Estimates from a network trained on simulations (not first-principles results):

- Te in Ti at 850 K: ML-r2SCAN ΔG_seg (bulk → GB) -0.4 eV